Estimated by a model fitted to DFT

Calculations on a complex of an arsenic atom occupying a silicon site and a F_Si substitution in diamond cubic Si [Fd-3m] with ML-estimated HSE06 yield a binding energy for As_Si(+1) + F_Si(0) → As_Si–F_Si(+1) of 1.18 eV.

With surrogate HSE06, we obtain for the V_N defect in the first coordination shell of the N-on-B substitution in hexagonal BN a stabilization energy of the pair in N_B(0) + v_N(+1) → N_B–v_N(+1) of 2.3 eV.

With ML-predicted HSE06, we obtain for Sr substituting for Hf paired with a Si vacancy in HfSiO4 [I41/amd] an energy lowering upon pairing, Sr_Hf(-2) + v_Si(0) → Sr_Hf–v_Si(-2) of 0.94 eV.

With ML-HSE06, we obtain for the Cu_Ga-Mn_i complex in hexagonal GaN a pair binding energy at total charge 0 of 2.84 eV.

With estimated HSE06, we obtain for the F_i defect directly beside a single Be atom replacing In in InGaZnO4 [P2/m] (an ordered alloy) a binding energy (positive if they attract) (Be_In(-1) + F_i(-1) → Be_In–F_i(-2)) of -0.18 eV.

Calculations on the 1NN complex of In on the Ga sublattice with a single Co interstitial in β-Ga2O3 with estimated HSE06 yield a binding energy of the complex formed via In_Ga(0) + Co_i(+2) → In_Ga–Co_i(+2) of -0.07 eV.

With ML-estimated HSE06, we obtain for Zn occupying one Zr site directly beside Na on the Zr sublattice in monoclinic ZrO2 a binding energy of the complex formed via Na_Zr(-1) + Zn_Zr(0) → Na_Zr–Zn_Zr(-1) of 1.22 eV.

Calculations on the Zn_In-In_i complex in zinc-blende InP with estimated HSE06 yield a binding energy of the complex formed via Zn_In(-1) + In_i(+1) → Zn_In–In_i(0) of 0.74 eV.

With estimated HSE06, we obtain for the 1NN complex of Fe at a site normally held by Zr with La substituting for Zr in ZrSiO4 [I41/amd] a complex binding energy with E_F at mid-gap of -0.13 eV.

With ML-estimated HSE06, we obtain for a nearest-neighbor pair of a V_Si vacancy and substitutional Te on the O sublattice in α-quartz SiO2 [P3221] a binding energy in the neutral charge state of 8.18 eV.

With ML-predicted HSE06, we obtain for a complex of substitutional B on the Sc sublattice and an O atom at an interstitial site in cubic Sc2O3 a binding energy for B_Sc(0) + O_i(0) → B_Sc–O_i(0) of 0.55 eV.

Calculations on Fe substituting for Si in the first coordination shell of substitutional Se on the N site in β-Si3N4 with ML-HSE06 yield a binding energy of the complex formed via Fe_Si(-1) + Se_N(+1) → Fe_Si–Se_N(0) of 1.17 eV.

With ML-estimated HSE06, we obtain for the nearest-neighbour pair of Nb on the Mo sublattice and F on the S sublattice in 2H-MoS2 a neutral complex dissociation energy of 1.35 eV.

Calculations on an extra O atom between lattice sites and substitutional As on the C site side by side in 4H-SiC with ML-estimated HSE06 yield a binding energy (positive if they attract) (As_C(+1) + O_i(0) → As_C–O_i(+1)) of -0.13 eV.

Calculations on Fe on Hf's site next to interstitial O in HfZrO4 [Pc] (an ordered alloy) with ML-estimated HSE06 yield a pair binding energy at total charge 0 of 0.56 eV.

With estimated HSE06, we obtain for a Re_Hf substitution next to W on the Hf site in monoclinic HfO2 a Fermi-level-dependent binding energy at the host's own trapped hole's level of -1.11 eV.